# A fitted model's guesses

crystal & space group & system & functional & remark & result \\
\hline
Ba7Ca16HgBr48 & Cm & - & ML-r2SCAN0 & - & predicted bandgap energy 4.61 eV \\
Hf$_{2}$O$_{6}$Ti & Cmmm & - & ML-r2SCAN & - & enthalpy of formation -3.59 eV/atom \\
AuCoTa$_{2}$ & P4mm & (113) surface & ML-r2SCAN & - & workfunction 4.32 eV \\
Al$_{2}$Ca$_{3}$LaO$_{12}$Ti$_{2}$ & P1 & - & ML-r2SCAN+U & - & predicted bandgap energy 0.00 eV \\
Er$_{5}$Si$_{3}$ contact on Si(110) & - & - & ML-r2SCAN & - & interfacial energy 0.62 J/m^2 \\
Ag$_{2}$CdS$_{2}$Se$_{2}$Si & C2 & silver hopping between interstitial positions, ion charge: 1, path: the easiest & ML-HSE06 on a learned potential's paths & - & E$_{m}$ 0.14 eV \\
BeF$_{4}$InK & P2$_{1}$/m & - & ML-r2SCAN+rVV10 & - & predicted bandgap energy 3.21 eV \\
Mo$_{2}$Sb & Pnma & (101) surface & ML-r2SCAN & - & workfunction 4.40 eV \\
GaMn$_{7}$Nb$_{2}$O$_{22}$Rh & P3 & - & ML-r2SCAN+U & - & predicted bandgap energy 0.91 eV \\
amorphous Zr0.6Ti0.4O1.22N0.52 on 4H-SiC & - & - & ML-r2SCAN with hybrid band edges & a learned potential made the glass; this method failed a lab check & conduction band offset of Zr$_{0.6}$Ti$_{0.4}$O$_{1.22}$N$_{0.52}$ with respect to 4H-SiC -0.69 eV \\
Be2GeSiN4 & I-4 & - & ML-r2SCAN & - & predicted bandgap energy 4.05 eV \\
CaFeO4 & I41/a & (110) surface, from the bulk band edges & ML-HSE06 & - & ionization energy 7.63 eV \\
ErGa3 on 6H-SiC(0001) & - & - & ML-r2SCAN with HSE06 band edges & this method failed a lab check; 4f levels left out & n-type Schottky barrier 1.02 eV \\
Pt2CuBe3 & P63/mmc & (11-22) surface & ML-r2SCAN & - & workfunction 4.83 eV \\
2L-ZnI$_{2}$ (SG 166) & - & - & ML-r2SCAN+rVV10 & this method failed a lab check & work of adhesion 0.189 J/m^2 \\
FNa & Fm$\bar{3}$m & (311) surface, from the bulk band edges & ML-HSE06 & - & ionization energy 8.47 eV \\
YC$_{2}$ contact on InGaAs$_{2}$(001) & - & - & ML-r2SCAN with HSE06 band edges & this method failed a lab check & n-type Schottky barrier -0.30 eV \\
42.5La$_{2}$O$_{3}$-50.7TiO$_{2}$-6.7Ga$_{2}$O$_{3}$ glass (mol%) & - & - & ML-r2SCAN+rVV10 & a learned potential made the glass & energy of formation from the elements -3.52 eV/atom \\
AuGe$_{2}$Y & P$\bar{1}$ & (01$\bar{1}$) surface & ML-r2SCAN & - & surface energy 0.79 J/m^2 \\
Pt(111) in contact with TiC(001) (rock salt structure) & - & - & ML-r2SCAN+rVV10 & this method failed a lab check & interfacial work of separation 3.34 J/m^2 \\
amorphous In55Ge20Al14S11 oxide & - & - & ML-r2SCAN & a learned potential made the glass & static dielectric constant 12.0 \\
I41/amd YSi2(101) on Fm-3m Cu(100), fit 2 & - & - & ML-r2SCAN+rVV10 & this method failed a lab check & interfacial work of separation 2.62 J/m^2 \\
FeLa$_{2}$O$_{6}$Te & P31m & - & ML-r2SCAN & - & electron band mass 1.41 m₀ \\
solid solution of gold in iridium at a temperature of 650 K & - & - & ML-r2SCAN & - & free energy of grain boundary segregation -0.70 eV \\